Estimated by a model fitted to DFT

ML-predicted DFT-HSE06 gives the (Fe_i–C_i) defect complex in hexagonal La2O3 (P-3m1, no. 164) (remark: shallow levels aren't counted) an ε(+/0) − E_v of 3.26 eV.
surrogate DFT-HSE06 predicts that the (V_Si–C_O) defect complex in zircon-type HfSiO4 (remark: shallow levels aren't counted) has an ε(6+/5+) − E_v of 0.33 eV.
estimated DFT-HSE06 gives the (Y_Ge–Ti_Ge) defect complex in alpha-quartz GeO2 (remark: shallow levels aren't counted) an ε(0/−) − E_v of 2.07 eV.
surrogate DFT-HSE06 predicts that the (H_i–Sn_Ga) defect complex in Ga1 P1 (remark: shallow levels aren't counted) has an ε(2+/0) − E_v of 0.71 eV.